# Properties predicted by machine learning for possibly hypothetical materials (not calculations)

crystal; space group; case; theory; remark; result
NaScVF6; P42nm; -; ML-HSE; -; electronic part of the relative permittivity (εel) 2.13
amorphous Hf61Ta17Zr16Si6 oxide; -; -; ML-r2SCAN with HSE06's shift; "a learned potential made the glass; this method failed a lab check"; estimated Eg (Tauc) 5.04 eV
Fm-3m NaBr(110)/Pnma Bi2S3(100) stack; -; -; ML-r2SCAN+rVV10 with HSE06 band edges; -; valence band offset ΔEv (positive if lower in Bi2S3) -0.91 eV
TiAu8Al2; C2/m; -; ML-r²SCAN; -; estimated band gap Eg 0.00 eV
amorphous Cr83Ba17 oxynitride with 57% N; -; -; ML-r2SCAN with HSE06's shift; "a learned potential made the glass; this method failed a lab check"; estimated Eg (Tauc) 2.83 eV
Fm-3m VN(100) on a R-3m Ca2PI(10-14) substrate, lattice match 4; -; -; ML-r2SCAN+rVV10 with HSE06 band edges; this method failed a lab check; n-type SBH 1.08 eV
Ni6In2C; Fm-3m; -; ML-r²SCAN; -; bulk resistivity at room temperature 26.9 μΩ-cm
Sb2O3–Si interface; -; -; ML-r2SCAN with hybrid band edges; "a learned potential made the glass; this method failed a lab check"; conduction band offset (Sb2O3 relative to Si) 0.97 eV
CaPb3/AlP(001) contact; -; -; ML-r²SCAN; -; interface energy 0.33 J/m²
Si0.125Ge0.875/Si0.40625Ge0.59375 interface on AlAs0.25P0.75(001); -; -; ML-HSE06 with spin–orbit coupling; this method failed a lab check; valence band offset ΔEv (positive if lower in Si0.40625Ge0.59375) 0.30 eV
Na3Zn3Ti7TaN14; R3; -; ML-GGA-PBEsol; -; estimated band gap Eg 1.03 eV
a-Hf17.1Si8.9Zr5.8Ba2.4O65.9; -; -; ML-r²SCAN; a learned potential made the glass; dielectric constant κ (static) 14.0
Zr impurity in Al at T = 500 K; -; -; ML-r²SCAN; -; free energy change per solute atom on segregation from the bulk to grain boundaries -0.45 eV
BaSr8GaAg3; P-62m; -; ML-r²SCAN; -; incompressibility 18.6 GPa
YTcTeO6; P-31c; -; ML-PBEsol+U; -; static dielectric constant κ 20.4
AsP; Pnnm; interstitial H; an ML model of the study of a defect (r2SCAN+rVV10, against HSE06's band edges); further charges may be stable; defect formation energy E_f (EF at midgap, most favorable chemical potentials) 1.38 eV
PaY3Os4(321); Im-3m; -; ML-r²SCAN; -; E_surf 1.77 J/m²
La2NiGeO6; P21/c; neutral Ni vacancy, Ni-rich; ML-r2SCAN+U; -; E_f 4.46 eV
Mg13Ag3; P-6m2; -; ML-r²SCAN; -; estimated band gap Eg 0.00 eV
Cmce Bi2TeO6(010) on Fm-3m ZnSe(100); -; -; ML-r2SCAN+rVV10 with HSE06 band edges; -; valence band offset ΔEv (positive if lower in ZnSe) -1.87 eV
amorphous Si65As9S13Se13; -; -; ML-r2SCAN+rVV10; a learned potential made the glass; Young's modulus E 57 GPa
amorphous P30Ge26Se29Te15; -; -; ML-r2SCAN with HSE06's shift; "a learned potential made the glass; this method failed a lab check"; estimated Eg (Tauc) 0.83 eV
LiAlGaPS2(110); Cmc21; from the bulk band edges; ML-r²SCAN; -; ionization potential 5.88 eV
Sr2MnO3; P-1; -; ML-r²SCAN; -; hole mass 14.8 m0
ordered BaIn2Sn0.5Si1.5; P-4m2; -; ML-r²SCAN; -; modulus of rigidity (G) 18.9 GPa
Ta3Ti2Al2Co2Sn; Pmmn; -; ML-r²SCAN; -; enthalpy of formation -0.31 eV atom⁻¹
Sr4Hg2As2Se3(01-14); P-3m1; -; ML-r2SCAN+rVV10; -; E_surf 0.62 J/m²
ZrSiS–single-layer WSe2 interface; -; -; ML-r2SCAN+rVV10; -; energy per unit area to separate the interface into unrelaxed slabs 0.31 J/m²
Si3N4; Fd-3m; germanium substituting for nitrogen (Ge(N)); ML-HSE; further charges may be stable; (0/+) charge transition level above the VBM 2.71 eV
TiFe(VO4)2; C2/c; -; ML-HSE; -; modulus of rigidity (G) 45.0 GPa
NiB/β-Ga2O3(100) contact; -; -; ML-r²SCAN; -; interface energy 1.43 J/m²
Ba6Hf5TiO18; C2/m; -; ML-GGA-PBEsol; -; estimated band gap Eg 2.64 eV